According to ML-r2SCAN+rVV10, Sr4SiGeTe5Se3 (C2/c, No. 15) has an electron band mass of 0.5 m₀. According to ML-r²SCAN, amorphous Si86Ge14 oxynitride with 32% N (remark: a learned potential made the glass) has a static dielectric constant ε0 of 5.6. According to ML-HSE06, the (100) surface of SrBaP2O7 (P-1) (from the bulk band edges) has a valence band maximum below the vacuum level of 7.5 eV. According to ML-r2SCAN+rVV10 with HSE06 band edges, Ru(0001) on Ti-ended CaTiO3(010) (orthorhombic perovskite structure) has an Ec − EF at the interface of 0.6 eV. At the ML-r2SCAN+rVV10 level, C6H8N10S2Mg (P-1, No. 2) shows a ΔEf of -0.1 eV atom⁻¹. According to ML-r²SCAN, Al4AgFe2 (I4/mmm, No. 139) has a bulk elastic modulus of 113 GPa. At the ML-DD-RSH-CAM level, a vanadium-on-Nb antisite in VNbLa2O7 (P21, No. 4) (remark: further charges may be stable) shows a donor level (+/0) above Ev of 0.5 eV. According to ML-r2SCAN+D4, Al35MnON35 (P3m1, No. 156) has a bulk elastic modulus of 210 GPa. At the ML-r²SCAN level, a (010)-oriented Al3Cd2Be12Au16Cu2Ir10 surface (Cm, No. 8) shows a F adsorption energy (r2SCAN) of -0.4 eV. According to ML-r2SCAN+U, RhW3P6O24 (P21, No. 4) has an effective hole mass of 13 m₀. According to ML-r²SCAN, a (001)-oriented Zr3Zn2C5 surface (I4/mmm, No. 139) has a work function Φ of 3.9 eV. According to ML-PBEsol + spin-orbit coupling, BiU3SrSb8 (P-6, No. 174) has a bulk resistivity at room temperature of 92 micro-ohm cm. According to ML-r²SCAN, Zn3Sc6Se4S8 (Fd-3m, No. 227) has a r2SCAN-BTE orientationally averaged lattice thermal conductivity at 300 K in the isotopically pure limit of 6 W/(m K). At the ML-r2SCAN+rVV10 level, Fm-3m ZrC(100) on Fm-3m Au(111) (remark: this method failed a lab check) shows a work of separation of 2.0 J/m2. According to ML-r²SCAN, a (011)-oriented AlHo3C3 surface (Pmma, No. 51) has a surface energy γ of 1.4 J/m2. At the ML-r²SCAN level, a (0001)-oriented Pd4BaGe surface (P6/mmm, No. 191) shows a surface energy γ of 1.0 J/m2. According to ML-r²SCAN, a V_{Ni} (q = 0) center in AuNi2Zr2 (P4/mbm, No. 127) (Ni-rich) has an energy of formation of 1.3 eV. According to ML-r²SCAN, the dilute limit of Ir doping in Zr (P63/mmc, No. 194) has a heat of solution ΔH_sol from the pure element of -0.6 eV. At the ML-r²SCAN level, TcGa2Ge (Cmce) shows a ΔEf of -0.2 eV atom⁻¹. At the ML-r²SCAN level, Hf3V4Ba2O18 (C2/c, No. 15) shows an effective hole mass of 9 m₀. At the ML-r2SCAN with HSE06 band edges level, a S_{i} center in ZrO2 (Pbcn, No. 60) (at the chemical potential limit most favorable to the defect) (remark: further charges may be stable) shows a formation energy with the Fermi level at midgap of 4.3 eV. At the ML-r2SCAN and HSE06 level, RuGd3O6 (Ia-3, No. 206) shows a static relative permittivity of 15. According to ML-r²SCAN, melt-quenched amorphous Mg0.68Si0.28Sc0.04O0.95N0.24 (remark: a learned potential made the glass) has an energy of formation of -2.5 eV atom⁻¹. At the ML-HSE06 level, a V_{Hg} center in HgSn4Tl2Li3Te4S3 (P-1, No. 2) (remark: further charges may be stable) shows an acceptor level (0/-) above Ev of 0.1 eV.